Estimated by a model fitted to DFT

When VH2 (111) deposited on Cs2Se3 (110) is calculated with ML-estimated r²SCAN+rVV10 (remark: this method failed a lab check: work of separation), the separation work is 0.7 J/m2.

When Cmcm ZrSi(111) on Im-3m Cr(100) is calculated with ML-estimated r²SCAN+rVV10, the separation work is 2.5 J/m2.

When CaAg (001) deposited on MoN (11-20) is calculated with ML-estimated r²SCAN+rVV10, the separation work is 2.1 J/m2.

When ThRh3 (110) deposited on RbLaS2 (10-14) is calculated with ML-estimated r²SCAN+rVV10 (remark: this method failed a lab check: work of separation), the separation work is 1.8 J/m2.

We ran ML-estimated r²SCAN+rVV10 on MgAl2O4 (110) deposited on ZnSnP2 (110) and found that its separation work is 1 J/m2.

When Im-3m V(110) on P63/mmc InGaO3(0001) is calculated with ML-estimated r²SCAN+rVV10 (remark: this method failed a lab check: work of separation), the separation work is 3.9 J/m2.

We ran ML-estimated r²SCAN+rVV10 on CuBS2 (101) deposited on monoclinic BiVO4 (010) and found that its separation work is 0.7 J/m2.

We ran ML-estimated r²SCAN+rVV10 on Fm-3m KF(100) on Ibam SiSe2(010) and found that its separation work is 0.2 J/m2.

We ran ML-estimated r²SCAN+rVV10 on the Sn-terminated Ti2SnC (0001) (211 MAX type)/Ir (001) interface (remark: this method has passed no lab check, and failed one on pairs that react) and found that its ideal work of separation (W_sep) is 4.3 J/m2.

When AgInTe2 (001) deposited on MgSe2 (100) is calculated with ML-estimated r²SCAN+rVV10, the separation work is 0.4 J/m2.

When CuInS2 (101) deposited on CsICl2 (01-12) is calculated with ML-estimated r²SCAN+rVV10, the separation work is 0.5 J/m2.

When Pnma NiGe(011) on P42/mnm MoO2(100) is calculated with ML-estimated r²SCAN+rVV10, the separation work is 1 J/m2.

We ran ML-estimated r²SCAN+rVV10 on P63/mmc Be(0001) on Pm-3m YB6(111) and found that its separation work is 2.6 J/m2.

When P63/mmc ZrNi3(0001) on P63/mmc Ti2AlC(0001) is calculated with ML-estimated r²SCAN+rVV10, the separation work is 4.5 J/m2.

When NiSb (10-11) deposited on Cu (110) is calculated with ML-estimated r²SCAN+rVV10, the separation work is 3 J/m2.

We ran ML-estimated r²SCAN+rVV10 on Ru2B3 (10-12) deposited on LaRh (010) and found that its separation work is 3 J/m2.

When P-31m Li2ZrF6(10-10) on Pbcn AlTaO4(010) is calculated with ML-estimated r²SCAN+rVV10, the separation work is 1.4 J/m2.

When K2S (110) deposited on PbSb2O6 (10-11) is calculated with ML-estimated r²SCAN+rVV10, the separation work is 1.2 J/m2.

When ThNi2 (10-10) deposited on AgAlTe2 (103) is calculated with ML-estimated r²SCAN+rVV10 (remark: this method failed a lab check: work of separation), the separation work is 2.5 J/m2.

When TiB (101) deposited on Cs2PbCl6 (100) is calculated with ML-estimated r²SCAN+rVV10 (remark: this method failed a lab check: work of separation), the separation work is 1.3 J/m2.

We ran ML-estimated r²SCAN+rVV10 on Fm-3m Ag(111) on R-3m KLaS2(10-14) (remark: this method failed a lab check: work of separation) and found that its separation work is 0.6 J/m2.

We ran ML-estimated r²SCAN+rVV10 on Fm-3m PaAs(100) on P-3m1 SrZn2As2(10-11) (remark: this method failed a lab check: work of separation) and found that its separation work is 1.2 J/m2.

When AlB2 (0001) deposited on hexagonal Si3N4 (0001) is calculated with ML-estimated r²SCAN+rVV10 (remark: this method failed a lab check: work of separation), the separation work is 2.2 J/m2.

When Os (0001) deposited on TaP (001) is calculated with ML-estimated r²SCAN+rVV10, the separation work is 6 J/m2.